| compound | method | remark | Schottky barrier height for electrons [eV] |
|---|---|---|---|
| 1L-WSi₂N₄ on a Ca₂N electrode | ML-r2SCAN+rVV10 with HSE06 band edges | this method failed a lab check | 0.20 |